| crystal | space group | system | method | remark | result |
|---|---|---|---|---|---|
| amorphous Sb-Se (35 at.% Se, balance Sb) | - | - | ML-r2SCAN with HSE06's shift | a learned potential made the glass; this method failed a lab check | estimated optical band gap (Tauc) 0.43 eV |
| Rh6ZnAl5 (201) | Cmmm, No. 65 | - | ML-DFT (r2SCAN) | - | Ead of N using r²SCAN 0.26 eV |
| monoclinic Ta2O5(110) with a fcc Au(111) overlayer | - | - | ML-r2SCAN+rVV10 with HSE06 band edges | this method failed a lab check | n-type barrier height 2.44 eV |
| Lu2Nb2O7 | Fd-3m, No. 227 | vacancy-mediated oxygen self-diffusion, path: the easiest | ML-r2SCAN on a learned potential's paths | - | migration energy 0.67 eV |
| rutile IrO2(110) on an orthorhombic MgB7(010) substrate | - | - | ML-r2SCAN+rVV10 | this method failed a lab check | work of separation per unit area 3.64 J/m2 |
| orthorhombic YGe(001) on a cubic ScAl3(100) substrate | - | - | ML-r2SCAN+rVV10 | this method failed a lab check | work of separation per unit area 1.87 J/m2 |
| amorphous Sn25Ag5Se57Te13 | - | - | ML-r2SCAN+rVV10 | a learned potential made the glass | elastic modulus (E) 23.5 GPa |
| ScTa3O9 (10-1) | C2/c, No. 15 | - | ML-RPBE | - | energy of oxygen adsorption with the revised Perdew–Burke–Ernzerhof (RPBE) functional 2.55 eV |
| Sr2GaNbO6 | I4/m, No. 87 | lithium replacing strontium | ML-r2SCAN with HSE06 band edges | further charges may be stable | E(1+/0) - E_VBM 0.62 eV |
| Hf3Fe2Ni (221) | P4/mmm, No. 123 | - | ML-DFT (r2SCAN) | - | surface energy per unit area 2.25 J/m2 |
| SrCaSe2 | R3m | - | ML-DFT (r2SCAN) | - | high-frequency dielectric constant ε∞ (r2SCAN) 4.88 |
| amorphous Si97Ta3 oxide | - | - | an ML model of a learned potential | - | mass density 2.34 g/cm^3 |
| Rb2Ba5F12 | R-3m, No. 166 | - | ML-r2SCAN+rVV10 | - | estimated energy gap 6.23 eV |
| Cu3Ta2Al18 | Fd-3m, No. 227 | - | ML-DFT (r2SCAN) | - | average linear thermal expansion coefficient at 300 K 12.1 ppm/K |
| InSb | P63mc | interstitial Sb, in the growth that favours it most | ML-r2SCAN with HSE06 band edges | further charges may be stable | defect formation enthalpy with the Fermi energy at midgap 2.37 eV |
| TaVO3F4 | Pm, No. 6 | - | ML-DFT (r2SCAN) | - | formation energy per atom -3.06 eV atom⁻¹ |